# Predictions of a model fitted to DFT for materials that may not exist (not simulated directly)

We ran ML-r²SCAN on Sr<sub>3</sub>Pd<sub>2</sub> [R-3, No. 148] and found that its daylight transmittance of a 10 nm film is 43.9 %. When Nb<sub>7</sub>N<sub>8</sub> [P3m1, No. 156] is calculated with ML-r²SCAN, the daylight transmittance of a 10 nm film is 24.0 %. We ran ML-r2SCAN+rVV10 on Y6SbAs3Se2 [C2/m] and found that its daylight transmittance of a 10 nm film is 54.2 %. When Co<sub>4</sub>NiAgAs<sub>3</sub> [F-43m, No. 216] is calculated with ML-r²SCAN, the daylight transmittance of a 10 nm film is 30.6 %.